Machine-learning estimates, not calculations

Task: estimate the ML-r²SCAN+rVV10 result for Ag(100) on a Co2MnGa(100) substrate.
Answer: work of separation 3.3 J m-2

Task: estimate the ML-r²SCAN+rVV10 result for PtSi(100) on a VTc(110) substrate.
Answer: work of separation 4 J m-2

Task: estimate the ML-r²SCAN+rVV10 result for Cu3TaS4(110) on an YTaO4(001) substrate.
Answer: work of separation 0.8 J m-2

Q: What does ML-r²SCAN+rVV10 give for Pd(111) on Zr-terminated CaZrO3(010) (remark: this method failed a lab check: a work of adhesion's change between two substrates)?
A: The work of separation is 1.5 J m-2.

Task: estimate the ML-r²SCAN+rVV10 result for Ce(001) on TiSi(210) (remark: this method has passed no lab check, and failed one on pairs that react).
Answer: work of separation 2.4 J m-2

Task: estimate the ML-r²SCAN+rVV10 result for Pd(111) on a TiIr3(110) substrate.
Answer: work of separation 4.4 J m-2

Q: What does ML-r²SCAN+rVV10 give for TmIn3(111) on a LiO(0001) substrate (remark: this method failed a lab check: work of separation)?
A: The work of separation is 3.7 J m-2.

Q: What does ML-r²SCAN+rVV10 give for Pm-3m Cu3Au(111) on P63/mmc Ti3SiC2(0001)?
A: The work of separation is 4.1 J m-2.

Q: What does ML-r²SCAN+rVV10 give for InTe(111) on a CaWO4(112) substrate (remark: this method failed a lab check: work of separation)?
A: The work of separation is 0.4 J m-2.

Task: estimate the ML-r²SCAN+rVV10 result for MgSc2S4(100) on a SrMoO4(001) substrate.
Answer: work of separation 0.8 J m-2

Q: What does ML-r²SCAN+rVV10 give for CuAl2(101) on a Mo5Ge3(110) substrate?
A: The work of separation is 3.3 J m-2.

Q: What does ML-r²SCAN+rVV10 give for Pnma SrZnO2(001) on P-3m1 Tm2O2S(0001)?
A: The work of separation is 1.5 J m-2.

Q: What does ML-r²SCAN+rVV10 give for Ru(0001) on a SrV2O6(100) substrate (remark: this method failed a lab check: work of separation)?
A: The work of separation is 0.8 J m-2.

Q: What does ML-r²SCAN+rVV10 give for AuBr(001) on a SrF2(111) substrate?
A: The work of separation is 0.2 J m-2.

Q: What does ML-r²SCAN+rVV10 give for P-3m1 Mg3Nb6O11(01-12) on Fm-3m PbF2(110)?
A: The work of separation is 1.8 J m-2.

Q: What does ML-r²SCAN+rVV10 give for Pt3Sn(111) on TaB(101) (remark: this method has passed no lab check, and failed one on pairs that react)?
A: The work of separation is 3.9 J m-2.